Approximate values: calculated results with some random noise added.

In this work, the migration barrier for 3D diffusion for Ga migration by the vacancy mechanism in InP (F-43m, zinc-blende, on In's site, paired with a vacancy of In, charge -3) at the approximate DFT (r2SCAN) level is about 2.6 eV.
Based on approximate r2SCAN+rVV10 with HSE06 band edges, the Schottky barrier height for electrons for a MgAg(110) (Pm-3m) contact to Si3N4(10-10) (P6_3/m) (remark: this method failed a lab check: a barrier's change between two metals on one substrate) is estimated at about 3.63 eV.
Method: approximate HSE06+SOC; property: conduction band offset of Al0.5625Ga0.4375As0.25Sb0.75 with respect to In0.6875Ga0.3125P0.4375Sb0.5625; structure: the In0.6875Ga0.3125P0.4375Sb0.5625–Al0.5625Ga0.4375As0.25Sb0.75 heterointerface, coherently strained to (001)-oriented GaSb; value: 0.7 eV.
Method: approximate r2SCAN (VASP, on a learned potential's structure, cutoff ev: 450, grain ang: 12.5, mesh ang: 32, relaxed ang: 9); property: segregation energy normalised per defect; structure: a Σ13(510) grain boundary in Cu, second form, with its tight atom taken out; value: -1.03 eV.
Based on approximate DFT (r2SCAN), the diffusion activation energy Q for Ge migration by the vacancy mechanism in Ta (Im-3m, bcc, on Ta's site, paired with a vacancy of Ta) is estimated at about 3.42 eV.
What does approximate r2SCAN+rVV10 with HSE06 band edges give for the valence band offset of BN with respect to LiC of P63/mmc BN(0001) on Immm LiC(101)? -0.29 eV.
At the approximate DFT (r2SCAN) level, the barrier to migration along the (0 0 1) plane for Te migration by the vacancy mechanism in SiC (P63mc, 4H, on Si's site, paired with a vacancy of Si, charge -2) is 3.78 eV.
In the case of Pt migration by the vacancy mechanism in Ni (Fm-3m, fcc, on Ni's site, paired with a vacancy of Ni), the solute–vacancy pair binding energy (negative = repulsive) from approximate DFT (r2SCAN) is 0.17 eV.
The approximate PBE0 prediction for the complex binding energy (isolated defects minus complex) for F_O (q = +1) + La_Hf (q = -1) ⇌ (F_O-La_Hf) (q = 0) of F_O-La_Hf in orthorhombic HfO2 (No. 29) is about 0.8 eV.
Using approximate r2SCAN+rVV10 with HSE06 band edges, we find that the conduction band offset of YOBr with respect to HfS2 for an YOBr/HfS2 van der Waals heterostructure is about 3.09 eV.
The short answer is that the approximate DFT (r2SCAN) acceptor ionization energy (0/1−) for C_O-La_Zr in m-O2Zr is 2.70 eV.
For a system consisting of B hopping between interstitial positions in rhombohedral FOY (No. 166, rhombohedral, 3+ charge state) (remark: In r2SCAN a form with the displaced host atom further from the guest, or the host further rearranged, lies up to 0.2 eV below the lowest compact form; In r2SCAN the search met a form with two or more host atoms on other elements' sites, 1.2 eV under the path's top), the approximate hybrid DFT (HSE06) barrier to migration along the (0 0 1) plane is 1.35 eV.
With exchange and correlation described by approximate hybrid DFT (HSE06), the complex binding energy (isolated defects minus complex) for neutral defects for C on N's site next to Si on Al's site in wurtzite AlN (P63mc) is about 4.60 eV.
With approximate dielectric-dependent hybrid+SOC, the valence band offset of LaAl0.25Sc0.75O3 with respect to YLuO3 for the LaAl0.25Sc0.75O3–YLuO3 heterointerface, coherently strained to (001)-oriented LaAl0.25Sc0.75O3 is -0.31 eV.
